Task: estimate the ML-r2SCAN meta-GGA result for a Ca2Pd(PS4)2(001) slab [C2/m] (from the bulk band edges).
Answer: ionization potential 6.25 eV

Task: estimate the ML-HSE06 hybrid DFT result for a Cd3Ga2S6(01-15) slab [R3] (from the bulk band edges).
Answer: ionization potential 6.95 eV

Q: What does ML-r2SCAN meta-GGA give for a LiHgPO4(100) slab [Cmcm] (from the bulk band edges)?
A: The ionization potential is 7.25 eV.

Task: estimate the ML-HSE06 hybrid DFT result for a KCd2Ga2PO8(210) slab [I-42m] (from the bulk band edges).
Answer: ionization potential 7.60 eV

Task: estimate the ML-r2SCAN meta-GGA result for a Ba2US2(VS4)2(01-1) slab [P-1] (from the bulk band edges).
Answer: ionization potential 5.56 eV

Task: estimate the ML-HSE06 hybrid DFT result for the (130) surface of Mg2NbN3 [I4/m] (from the bulk band edges).
Answer: ionization potential 5.18 eV

Task: estimate the ML-HSE06 hybrid DFT result for the (11-1) surface of LaCuS2 [P21/c] (from the bulk band edges).
Answer: ionization potential 5.26 eV

Task: estimate the ML-HSE06 hybrid DFT result for a CeScSe3(110) slab [Cmcm] (from the bulk band edges).
Answer: ionization potential 5.65 eV

Task: estimate the ML-r2SCAN meta-GGA result for a GdLa2O4Br(001) slab [P4/mmm] (from the bulk band edges).
Answer: ionization potential 6.89 eV

Task: estimate the ML-r2SCAN+rVV10 result for a Pr6IrBr10(001) slab [P-1] (from the bulk band edges) (remark: 4f levels left out).
Answer: ionization potential 3.97 eV

Task: estimate the ML-r2SCAN+U result for a Cs2LaPuO6(100) slab [Fm-3m] (from the bulk band edges).
Answer: ionization potential 4.29 eV

Q: What does ML-HSE06 hybrid DFT give for the (100) surface of LuHfSn3RhO8 [Pnma] (from the bulk band edges)?
A: The ionization potential is 5.16 eV.

Task: estimate the ML-r2SCAN+rVV10 result for a Zr2TiO6(010) slab [Pbcn] (from the bulk band edges).
Answer: ionization potential 7.80 eV

Task: estimate the ML-r2SCAN meta-GGA result for a NaLaTiO4(011) slab [Pbcm] (from the bulk band edges).
Answer: ionization potential 5.03 eV

Task: estimate the ML-HSE06 hybrid DFT result for a LaFe7Bi4PO20(101) slab [P2_1/m] (from the bulk band edges).
Answer: ionization potential 5.87 eV

Q: What does ML-r2SCAN meta-GGA give for a Sr2Ca4AlP5(010) slab [Cmcm] (from the bulk band edges)?
A: The ionization potential is 3.04 eV.

Task: estimate the ML-r2SCAN+U+rVV10 result for a brucite-type zinc hydroxide(0001) slab (from the bulk band edges).
Answer: ionization potential 4.72 eV

Q: What does ML-r2SCAN meta-GGA give for the (301) surface of Rb3ZnH5 [I4/mcm] (from the bulk band edges)?
A: The ionization potential is 3.87 eV.

Q: What does ML-HSE06 hybrid DFT give for the (101) surface of KSn2Br5 [I4/mcm] (from the bulk band edges)?
A: The ionization potential is 6.64 eV.

Q: What does ML-r2SCAN meta-GGA give for the (22-1) surface of Be2Ge2As3P [C2] (from the bulk band edges)?
A: The ionization potential is 5.25 eV.

Q: What does ML-r2SCAN meta-GGA give for the (103) surface of KNaMoO2F4 [P4/nmm] (from the bulk band edges)?
A: The ionization potential is 7.44 eV.

Q: What does ML-r2SCAN meta-GGA give for the (101) surface of LiHg2AlS4 [I-4] (from the bulk band edges)?
A: The ionization potential is 6.42 eV.

Q: What does ML-r2SCAN+U give for a CoMnO4(20-1) slab [C2/c] (from the bulk band edges)?
A: The ionization potential is 8.05 eV.

Q: What does ML-r2SCAN+rVV10 give for a BaAl4Se7(010) slab [Pmn2_1] (from the bulk band edges)?
A: The ionization potential is 6.04 eV.